Estimates from a network trained on simulations for possibly hypothetical materials (not calculations):

ML-r²SCAN run on LaCoRuGa2 (001) surface [I-4m2, #119] finished: surface energy σ = 1.26 J/m²
ML-r²SCAN run on YSc3Se6 (010) surface [P21/m, #11] finished: surface energy σ = 0.64 J/m²
ML-r²SCAN run on Hf3NbMn4N8 (101) surface [Pm, #6] finished: surface energy σ = 1.62 J/m²
ML-r²SCAN run on LaMg3ZrRh [P-43m], (221) surface finished: surface energy σ = 1.06 J/m²
ML-r2SCAN+rVV10 run on Li2HgGeSe4 (010) surface [Pc, #7] finished: surface energy σ = 0.33 J/m²
ML-r²SCAN run on Sn2OSe (012) surface [P21/m, #11] finished: surface energy σ = 0.21 J/m²
ML-r²SCAN run on BaMg2In2N4 (110) surface [P4/m, #83] finished: surface energy σ = 1.08 J/m²
ML-r²SCAN run on Ta5SnSi2 (211) surface [I4/mcm, #140] finished: surface energy σ = 2.30 J/m²
ML-r²SCAN run on Mg3Zr2Ti2Al3Pb6 (10-10) surface [P63/mcm, #193] finished: surface energy σ = 0.75 J/m²
ML-r2SCAN+rVV10 run on BaSrCd2As3 [R3m], (10-11) surface finished: surface energy σ = 0.69 J/m²
ML-r²SCAN run on La2Zn3Ge (001) surface [Fmmm, #69] finished: surface energy σ = 1.18 J/m²
ML-r²SCAN run on Mg2CdIn2Se5 (011) surface [C2221, #20] finished: surface energy σ = 0.39 J/m²